fcc Cu(100) on a zinc-blende AlSb(111)B substrate, coincidence cell 2 / ML-r2SCAN+rVV10 with HSE06 band edges (remark: this method failed a lab check) / electron barrier: 1.07 eV
fcc Al(100) on a hexagonal BeSe(10-10) [4H polytype] substrate, coincidence cell 4 / ML-r2SCAN+rVV10 with HSE06 band edges (remark: this method failed a lab check) / electron barrier: 1.88 eV